Estimated by a model fitted to DFT

estimated DFT-HSE06 predicts that the (F_S–Ag_Mo) defect complex in molybdenite (MoS2) (P63/mmc, hexagonal) (remark: shallow levels aren't counted) has a (-/2-) charge transition level below the CBM of 0.51 eV.
ML-predicted DFT-HSE06 predicts that Te on O's site next to W on Si's site in Si2N2O (Cmc21) has an association energy for Te_O (q = 0) + W_Si (q = 0) ⇌ (Te_O–W_Si) (q = 0) (positive if bound) of 1.16 eV.
estimated DFT-HSE06 predicts that the (Si_Sn–Na_Sn) defect complex in rutile SnO2 (P42/mnm, tetragonal) (remark: shallow levels aren't counted) has a (+/0) charge transition level above the VBM of 0.53 eV.
surrogate DFT-r2SCAN predicts that Hf migration by the interstitial mechanism in ZnSe (F-43m) (zinc-blende, charge +2) has a migration barrier of 1.38 eV.
ML-predicted DFT-HSE06 gives Be on Al's site next to I on N's site in wurtzite AlN (P63mc) an association energy for neutral pair from neutral constituents (positive if bound) of 5.21 eV.
surrogate DFT-HSE06 gives the (Li_i–Pt_Si) defect complex in zinc-blende SiGe (ordered alloy) an association energy for Pt_Si (q = -1) + Li_i (q = +1) ⇌ (Pt_Si–Li_i) (q = 0) (positive if bound) of 0.58 eV.
ML-DFT-r2SCAN gives diffusion of the N_Si-V_Si complex in 4H-SiC (doubly positive) a migration barrier of 6.81 eV.
surrogate DFT-HSE06 gives the (Fe_Ga–Al_Ga) defect complex in β-Ga2O3 (remark: shallow levels aren't counted) a (+/0) charge transition level below the CBM of 3.51 eV.
surrogate DFT-HSE06 gives the (Na_Hf–Li_Hf) defect complex in monoclinic HfO2 (P21/c, monoclinic) (remark: shallow levels aren't counted) a (4-/6-) charge transition level below the CBM of 2.94 eV.
ML-DFT-HSE06 predicts that the (W_Ti–C_Ti) defect complex in tetragonal SrTiO3 (I4/mcm, tetragonal) (remark: shallow levels aren't counted) has a (+/0) charge transition level above the VBM of 3.29 eV.
ML-estimated DFT-HSE06 predicts that the (Co_i–C_i) defect complex in zinc-blende GaAs (F-43m, cubic) has an association energy for C_i (q = -1) + Co_i (q = +1) ⇌ (C_i–Co_i) (q = 0) (positive if bound) of 0.93 eV.
ML-DFT-HSE06 predicts that the (Sn_Al–F_O) defect complex in α-Al2O3 (R-3c, rhombohedral) (remark: shallow levels aren't counted) has a (0/2-) charge transition level above the VBM of 7.22 eV.
estimated DFT-HSE06 predicts that Se on N's site next to Zn on Si's site in beta-Si3N4 (P63/m) has an association energy for neutral pair from neutral constituents (positive if bound) of 5.7 eV.
ML-estimated DFT-HSE06 predicts that the (V_O–Sn_Sc) defect complex in cubic Sc2O3 (Ia-3, cubic) (remark: shallow levels aren't counted) has a (0/-) charge transition level above the VBM of 4.65 eV.
ML-estimated DFT-HSE06 predicts that the (Re_La–N_O) defect complex in A-type La2O3 (remark: shallow levels aren't counted) has a (0/-) charge transition level below the CBM of 1.34 eV.
ML-DFT-HSE06 gives the (Si_O–P_Si) defect complex in low quartz (SiO2) an association energy for neutral pair from neutral constituents (positive if bound) of 4 eV.